Estimates, from a fitted model

For each compound: ML-estimated band gap [eV]; ML-estimated Debye temperature [K]; ML-estimated average volume per atom [Å³]; ML-estimated highest zone-centre phonon frequency [wavenumbers]
Zr$_{0.57}$Sb$_{0.43}$O$_2$ is 4.0 498 12.0 800
CsMnBi3S7 is 1.1 180 27 350
Ca$_{10}$Mn$_2$Zn$_3$Br$_6$O$_{14}$ is 3.2 341 16.5 680
Ce8Sb1.2Cl0.8S15 (I41cd) is 2.2 268 24 350
CsRb(AsSe$_4$)$_2$ is 1.9 145 31 310
SrHf$_{0.77}$Ti$_{0.23}$O$_3$ is 4.0 484 13.2 820
Cu$_3$NbS$_{3.92}$O$_{0.08}$ (P-43m) is 2.5 288 20 460
SmSc0.95Cr0.05O3 is 4.5 519 12.6 670
ZnWO$_3$ is 1.4 415 10.9 720
Eu(BeAs)$_2$ is 1.0 353 18.6 490
Mg$_{0.9}$Zn$_{0.1}$GeP$_2$ (Pna2$_1$) is 2.1 409 22 410
Na3AlN2 is 2.1 506 13.7 670
NdMnO$_{2.4}$Te$_{0.6}$ is 1.2 306 15.4 550
KMg$_2$BBr$_2$O$_3$ is 6.7 261 22 1300
NdNiS$_3$ is 0.66 337 18.5 360
Ba$_{0.13}$Sr$_{0.87}$TiO$_3$ is 3.3 499 12.0 630
Ni2PN3 (Cmc21) is 2.2 651 9.5 1000
Ba$_2$SeO is 3.2 189 29 330
Li2ZnGeSe0.8S3.2 is 2.9 321 20 440
K$_{0.06}$Rb$_{1.94}$MnBr$_6$ is 2.1 131 32 240
Li$_2$NiGe$_{0.05}$Sn$_{2.95}$S$_8$ (Fd-3m) is 1.3 299 20 380
Sr$_2$NiN$_2$ (I4/mmm) is 1.1 329 18.4 760
MnTaSO2 (Pnma) is 1.7 334 13.7 610
W$_{0.03}$Te$_{0.97}$O$_2$ is 3.5 241 14.7 820